ML-r2SCAN+rVV10 with HSE06 band edges gives monolayer WSSe (S side down) supported on Sb(01$\bar{1}$2) (remark: this method failed a lab check) an electron barrier of 0.38 eV.
ML-r2SCAN+rVV10 with HSE06 band edges predicts that monolayer h-BN supported on Tl(10$\bar{1}$0) (remark: this method failed a lab check) has an electron barrier of 2.29 eV.
ML-r2SCAN+rVV10 with HSE06 band edges gives monolayer MoS$_{2}$ supported on PtTe (remark: this method failed a lab check) an electron barrier of 0.74 eV.
ML-r2SCAN+rVV10 with HSE06 band edges gives monolayer MoS$_{2}$ supported on As(01$\bar{1}$2) (remark: this method failed a lab check) an electron barrier of 0.40 eV.
ML-r2SCAN+rVV10 with HSE06 band edges gives monolayer MoSi2N4 on TaC(100) (remark: this method failed a lab check) an electron barrier of 0.01 eV.
ML-r2SCAN+rVV10 with HSE06 band edges gives monolayer GaS on Bi(0001) (remark: this method failed a lab check) an electron barrier of 0.48 eV.
ML-r2SCAN+rVV10 with HSE06 band edges gives monolayer WS2 on Cu(111) (remark: this method failed a lab check) an electron barrier of 0.56 eV.
ML-r2SCAN+rVV10 with HSE06 band edges gives monolayer MoTe$_{2}$ supported on Ag(110) (remark: this method failed a lab check) an electron barrier of 0.40 eV.
ML-r2SCAN+rVV10 with HSE06 band edges predicts that monolayer InSe on AuAl2(111) (remark: this method failed a lab check) has an electron barrier of 0.19 eV.
ML-r2SCAN+rVV10 with HSE06 band edges gives monolayer arsenene on Ni(111) (remark: this method failed a lab check) an electron barrier of 0.86 eV.
ML-r2SCAN+rVV10 with HSE06 band edges gives monolayer GeSe on CoSi2(111) (remark: this method failed a lab check) an electron barrier of 1.16 eV.
ML-r2SCAN+rVV10 with HSE06 band edges gives monolayer α-In2Se3 (octahedral In down) on ZrN(100) (remark: this method failed a lab check) an electron barrier of -0.46 eV.